Values estimated by a neural network.

Formula & Symmetry & Case & Method & Remark & Result \\
\hline
film of TaNi₂Ga on O-terminated diamond(111) & - & - & ML-r²SCAN & - & interface energy -4.29 J/m² \\
Ta₂SrPb₃O₉ & P6₃/mmc, #194 & lead vacancy diffusion, ion charge: 2, path: the easiest & ML-r²SCAN on a learned potential's paths & - & migration barrier 2.14 eV \\
amorphous niobium yttrium oxide (Nb$_{0.9}$Y$_{0.1}$O$_{2.4}$) & - & - & ML-r²SCAN+rVV10 & a learned potential made the glass & Young's modulus 69 GPa \\
P4₂/mnm CoF₂(100)/I4̄2d CuInS₂(110) heterostructure & - & - & ML-r²SCAN+rVV10 with HSE06 band edges & - & valence offset (film less substrate) -1.90 eV \\
GaPtHfLi & F4̄3m, #216 & - & ML-r²SCAN & - & estimated band gap 1.56 eV \\
Zr2MnS6 & C2/c & neutral Zr vacancy, Zr-rich & ML-r²SCAN & - & formation energy 6.90 eV \\
non-crystalline Nb₂₀.₉Si₆Ti₃O₇₀.₁ & - & - & ML-r²SCAN+rVV10 & a learned potential made the glass & Young's modulus 66 GPa \\
MnSn₂FeNb₄ (110) & I4/mcm, #140 & - & ML-r²SCAN & - & work function 4.55 eV \\
Ta₂Se₃ in bilayer form & - & - & ML-r²SCAN+rVV10 & this method failed a lab check & work of separation 0.356 J/m² \\
Ga4SnSb2Te & I-42m & - & ML-HSE06 & - & estimated band gap 0.77 eV \\
Fe₈O₁₃ & P1̄, #2 & - & ML-r²SCAN & - & estimated band gap 0.13 eV \\
interface between Rh(001) and BaO(110) (rock salt type) & - & - & ML-r²SCAN+rVV10 with HSE06 band edges & - & electron barrier 1.01 eV \\
crystalline Ti₃FeC₄ deposited on a-HfO₂, interfacial oxygen 4.5 nm⁻² & - & - & ML-r²SCAN & a learned potential made the glass; this method failed a lab check & effective work function 3.78 eV \\
PtPbO₃ (201̄) & C2, #5 & from the bulk band edges & ML-r²SCAN & - & ionization energy 5.09 eV \\
interface of GaAs with Cd₀.₆₂₅Zn₀.₃₇₅S, pseudomorphic on MgS₀.₆₈₇₅Se₀.₃₁₂₅(110) & - & - & ML-HSE06 with spin–orbit coupling & this method failed a lab check & electron barrier from the first layer into the second -0.20 eV \\
film of BaSi on β-Ga₂O₃(100) & - & - & ML-r²SCAN with HSE06 band edges & this method failed a lab check & electron barrier -0.02 eV \\
Al₇Ni₅La & Imm2, #44 & - & ML-r²SCAN & - & plasma frequency 3.01 eV \\
LaZnSi3NiRu2 & Imm2 & - & ML-r²SCAN & - & shear modulus 82 GPa \\
film of I4/mmm Ba₄Sb₂O(001) on Fm3̄m NaBr(110) & - & - & ML-r²SCAN+rVV10 & this method failed a lab check & work of separation 0.46 J/m² \\
Al₃Zn₇SiB₆Rh₁₀ & P2₁/m, #11 & - & ML-r²SCAN & - & formation energy -0.53 eV/atom \\
non-crystalline germanium-silicon-tellurium (13 at.% Ge, 6 at.% Si and 81 at.% Te) & - & - & ML-r²SCAN+D3 & a learned potential made the glass & formation energy 0.08 eV/atom \\
Al₂La₄O & I4/mmm, #139 & - & ML-r²SCAN & - & bulk modulus 54 GPa \\
SmNaSiSe₄ & P2₁, #4 & - & ML-r²SCAN and r²SCAN+rVV10 & - & static dielectric constant 11.4 \\
alpha-cuprous aluminum tetrachloride & - & Cd_{Cu} center & ML-r²SCAN with HSE06 band edges & further charges may be stable & transition level above valence band (0/-1) 3.27 eV \\
La₆Ti₃Al₂As₁₂Ir₃Rh₉ & Fmm2, #42 & - & ML-r²SCAN & - & shear modulus 61 GPa \\
Ag₈In₈La₃Sr & Pm, #6 & V_{Ag}× center, Ag-rich conditions & ML-r²SCAN & - & formation energy 0.50 eV \\
amorphous Si73Ti27 oxide & - & - & ML-HSE06 & a learned potential made the glass & estimated gap with tail states 4.92 eV \\
amorphous Nb oxynitride with 65% N & - & - & ML-r²SCAN with HSE06's shift & a learned potential made the glass; this method failed a lab check & estimated Tauc gap 2.75 eV \\
Au₆Pt₁₃Ni₅ & Cmmm, #65 & - & ML-r²SCAN & - & estimated band gap 0.00 eV \\
Bi₂AgS₃Cl & P2₁/m, #11 & Cl_{S} center & ML-r²SCAN+rVV10 with HSE06 band edges & further charges may be stable & transition level above valence band (+1/0) 1.43 eV \\
Ge₁₀Te₂Se₃S₁₅ & Cm, #8 & V_{Se} center & ML-HSE06 & further charges may be stable & transition level above valence band (0/-1) 1.80 eV \\
Sr2AgAl & P21/m & - & ML-r²SCAN & - & formation energy -0.21 eV/atom \\